Values estimated by a neural network for materials that may not exist (not simulated directly):

Pb3Mo on HfO2; ML-r2SCAN (remark: a learned potential made the glass); work of separation with slabs frozen at the interface geometry 0.31 J/m²